Surrogate-model predictions for known or invented materials

At the ML-r²SCAN level, Ca$_{5}$La$_{5}$Pd$_{2}$Rh$_{8}$ [P4/mmm, No. 123] shows a modulus of hydrostatic compression of 75 GPa.
According to ML-r²SCAN, Y$_{3}$Sc$_{3}$RuSe$_{2}$ [P$\bar{6}$2m, No. 189] has a modulus of hydrostatic compression of 75 GPa.
At the ML-r2SCAN+rVV10 level, Ag$_{2}$BeGeTe$_{2}$S$_{2}$ [C2, No. 5] shows a modulus of hydrostatic compression of 55 GPa.
According to ML-r²SCAN, SrAc$_{5}$Mg$_{6}$Zn$_{3}$ [P4/mmm, No. 123] has a modulus of hydrostatic compression of 34 GPa.
At the ML-r2SCAN+U level, Ba$_{3}$Co$_{2}$O$_{7}$ [Cc, No. 9] shows a modulus of hydrostatic compression of 95 GPa.
At the ML-r²SCAN level, In$_{2}$ScZrS$_{6}$ [R3, No. 146] shows a modulus of hydrostatic compression of 74 GPa.
At the ML-r²SCAN level, Ba$_{4}$Zn$_{2}$Ga$_{4}$Cu$_{2}$Si [P6$_{3}$/mmc, No. 194] shows a modulus of hydrostatic compression of 42 GPa.
At the ML-r²SCAN level, MnPdPtAl [F$\bar{4}$3m, No. 216] shows a modulus of hydrostatic compression of 168 GPa.
At the ML-r²SCAN level, ScTiGa$_{3}$Co$_{3}$ [Cmmm, No. 65] shows a modulus of hydrostatic compression of 128 GPa.
According to ML-r²SCAN, V$_{2}$NiAl [P4/mmm, No. 123] has a modulus of hydrostatic compression of 161 GPa.
According to ML-r²SCAN, La$_{2}$ZnAu$_{4}$Ga$_{3}$ [P$\bar{4}$m2, No. 115] has a modulus of hydrostatic compression of 99 GPa.
According to ML-r²SCAN, AgCdAsO$_{4}$ [Fdd2, No. 43] has a modulus of hydrostatic compression of 86 GPa.